Estimates from a network trained on simulations for known or invented materials (not simulated directly).

Ti-V-Mo compound Ti3VMo4 (Immm) by ML-r²SCAN → interband imaginary permittivity ε″ at 0.5 eV 102
GdY2Ag3Pd3 (P-62m) by ML-r²SCAN → interband imaginary permittivity ε″ at 0.5 eV 82
YbLaSn (Imm2) by ML-r²SCAN → interband imaginary permittivity ε″ at 0.5 eV 33.5
SrNiAuGe2 (strontium nickel gold germanide) (I-4m2) by ML-r²SCAN → interband imaginary permittivity ε″ at 0.5 eV 38.6
Mn-Ni-Ta compound Mn2Ni3Ta (P63/mmc) by ML-r²SCAN → interband imaginary permittivity ε″ at 0.5 eV 69
CuCr2 (Fd-3m) by ML-r²SCAN → interband imaginary permittivity ε″ at 0.5 eV 46
Fe-Zn-Pt-Cu compound FeZnPtCu (F-43m) by ML-r²SCAN → interband imaginary permittivity ε″ at 0.5 eV 56
Zr15Zn3Cu15Rh3Au (Amm2) by ML-r²SCAN → interband imaginary permittivity ε″ at 0.5 eV 85
Y4GeAsTe2 (P2/m) by ML-r2SCAN+rVV10 → interband imaginary permittivity ε″ at 0.5 eV 0.61
Mg-Au-Ga compound Mg2AuGa5 (Cmcm) by ML-r²SCAN → interband imaginary permittivity ε″ at 0.5 eV 127
In-Fe-Rh compound In4FeRh (P4/mmm) by ML-r²SCAN → interband imaginary permittivity ε″ at 0.5 eV 54
ScInGa4Pd7Pt7 (F-43m) by ML-r²SCAN → interband imaginary permittivity ε″ at 0.5 eV 83
Ni-Pd-Pt compound NiPd2Pt15 (Pmmm) by ML-r²SCAN → interband imaginary permittivity ε″ at 0.5 eV 165
Y-Mg-Zn compound Y2MgZn2 (Immm) by ML-r²SCAN → interband imaginary permittivity ε″ at 0.5 eV 64
Sn-Cu-In compound Sn12CuIn3 (P4/mmm) by ML-r²SCAN → interband imaginary permittivity ε″ at 0.5 eV 189
ZrNbS4 (zirconium niobium sulfide) (C2/m) by ML-r2SCAN+rVV10 → interband imaginary permittivity ε″ at 0.5 eV 2.95
vanadium monoboride (P63/mmc) by ML-r²SCAN → interband imaginary permittivity ε″ at 0.5 eV 61
Pa3S4 (protactinium sulfide) (I-43d) by ML-r²SCAN → interband imaginary permittivity ε″ at 0.5 eV 46
Co3Si2Ni4 (P3m1) by ML-r²SCAN → interband imaginary permittivity ε″ at 0.5 eV 73
Sr5Eu3Si3Sn4Pt2 (I4mm) by ML-r²SCAN → interband imaginary permittivity ε″ at 0.5 eV 25.7
Ca3Au3Pd8 (C2/m) by ML-r²SCAN → interband imaginary permittivity ε″ at 0.5 eV 60
TaMnVGa3CuAg (F-43m) by ML-r²SCAN → interband imaginary permittivity ε″ at 0.5 eV 40.8
Y-Pt-Zn-Cu compound Y2PtZn4Cu3 (P-4m2) by ML-r²SCAN → interband imaginary permittivity ε″ at 0.5 eV 112
Sc2V2SiSn3Au2 (I4mm) by ML-r²SCAN → interband imaginary permittivity ε″ at 0.5 eV 44.7
La-Y-Ir compound LaY2Ir2 (P4/mbm) by ML-r²SCAN → interband imaginary permittivity ε″ at 0.5 eV 59
Ru2GaP (ruthenium gallium phosphide) (P4/mmm) by ML-r²SCAN → interband imaginary permittivity ε″ at 0.5 eV 19.6
Ca2Rh3ZnSi4 (calcium rhodium zinc silicide) (P-4m2) by ML-r²SCAN → interband imaginary permittivity ε″ at 0.5 eV 94
AuPt7Ge2 (gold platinum germanide) (I4/mmm) by ML-r²SCAN → interband imaginary permittivity ε″ at 0.5 eV 86
CaRh6As4 (calcium rhodium arsenide) (P-6m2) by ML-r²SCAN → interband imaginary permittivity ε″ at 0.5 eV 40.8
HgAgP (mercury silver phosphide) (P63/mmc) by ML-r²SCAN → interband imaginary permittivity ε″ at 0.5 eV 8.0
Mg-Sm-Pt compound MgSm2Pt6 (P6/mmm) by ML-r²SCAN → interband imaginary permittivity ε″ at 0.5 eV 54
La2Ni9Pd14Au43 (Ama2) by ML-r²SCAN → interband imaginary permittivity ε″ at 0.5 eV 96